Estimates from a network trained on simulations for known or invented materials (not simulated directly).

Calculations on the AgZnAl$_4$S$_8$ (11$\bar{2}$0) surface [R3m, No. 160] with ML-r2SCAN yield a surface energy of 0.45 J/m². With ML-r2SCAN, we obtain for the Rh$_2$MnGe$_2$ (0001) surface [P$\bar{3}$m1, No. 164] a work function of 4.81 eV. Calculations on non-crystalline SiO$_2$–Ta$_2$O$_5$ (95.8 mol% SiO$_2$, 4.2 mol% Ta$_2$O$_5$) with ML-r2SCAN+rVV10 (remark: a learned potential made the glass) yield a Young's modulus of 67 GPa. Calculations on non-crystalline Si$_{52}$As$_{15}$Te$_{33}$ (at.%) with ML-r2SCAN+rVV10 (remark: a learned potential made the glass) yield a Young's modulus of 37.7 GPa. Calculations on non-crystalline Sn$_{34}$Sb$_{31}$Te$_{35}$ (at.%) with ML-r2SCAN+rVV10 (remark: a learned potential made the glass) yield a formation energy of 0.00 eV/atom. Calculations on the VOBr$_2$ homobilayer with ML-r2SCAN+rVV10 (remark: this method failed a lab check) yield a work of separation of 0.235 J/m². Calculations on lanthanum vacancy hopping in La$_2$MnAgC [P4/mmm, No. 123] (path: the easiest) with ML-r2SCAN on a learned potential's paths yield a migration barrier of 0.93 eV. Calculations on non-crystalline Si$_{42}$As$_{58}$ (at.%) with ML-r2SCAN+D3 (remark: a learned potential made the glass) yield a formation energy of -0.24 eV/atom. With ML-r2SCAN, we obtain for amorphous HfSiO$_4$ covered by Zr$_3$Pt (remark: a learned potential made the glass) a unrelaxed work of separation of 2.66 J/m². Calculations on a-SiO$_2$/a-HfO$_2$ (oxide layer: 75% Gd + 25% Sc) with ML-r2SCAN (remark: a learned potential made the glass; this method failed a lab check; the HfO2 is largely crystalline) yield a threshold shift of -0.380 V. Calculations on SrGa$_2$O$_4$ [Cccm, No. 66] with ML-HSE06 with spin-orbit coupling where it matters, averaged at 300 K, over all directions yield a mean hole mass in HSE06 of 2.91 mₑ. Calculations on the NASICON-type RbZr$_2$(AsO$_4$)$_3$ (0001) surface with ML-r2SCAN yield an ionization potential of 6.10 eV. Calculations on Ba8RhZn4 [R-3m] with ML-r2SCAN yield a plasma frequency of 1.86 eV. Calculations on a single Ga ↔ Ti site swap in TiGa$_6$ [P6$_3$/mmc, No. 194] (charge: 0) with ML-r2SCAN yield an energy to exchange two nearby atoms of 1.70 eV. With ML-r2SCAN, we obtain for Y$_6$Se$_3$S$_2$ [C2/m, No. 12] a bulk modulus of 77 GPa. With ML-HSE06, we obtain for K$_4$Ba$_4$GeBr$_2$F$_{16}$ [Cm, No. 8] a predicted band gap of 3.59 eV.